Estimates, from a fitted model

Columns: ML-estimated forbidden gap [eV]; ML-estimated average atomic volume [Å³]
Cs2Ge(AsSe3)2 | 1.67, 32
Ba2Ge(IO3)6 | 4.10, 16.2
Al0.95Sn0.05Sb (F-43m, No. 216) | 1.49, 29
SnZr0.49Ti0.51Se3 | 0.73, 25
EuAgNi0.25Cu0.75O3 | 1.77, 13.5
ScTl6V3Se18 | 1.05, 27
Na2FeH4 | 2.10, 10.7
KScSiS4 | 2.81, 24
Ga1.5Cu0.33Se2.67 | 1.79, 24
Cu0.76Ag1.24ZnSnS4 | 1.58, 22
CdAl4As4O | 1.81, 21
Al0.75Ga0.25Bi | 0.34, 32
Zn0.68Mg0.32Ga2Se4 | 2.55, 24
RbSmTe2 | 2.21, 38
Sr3Lu2O6 | 5.17, 15.7
CoSbPO5 (P-1) | 3.36, 12.9
SnGe3Te3.96S0.04 | 0.53, 29
Y0.29Ga0.71N (P63mc) | 3.16, 12.8
Al0.18Ga0.82P | 2.31, 20
CaBiCoO4 | 1.76, 13.4
AgCdCrTe3 (Cm) | 0.39, 27
HfH4C2 | 2.63, 8.3
Gd2YCoO6 | 2.59, 12.7
BeCu2SnS4 (I-4) | 1.79, 18.4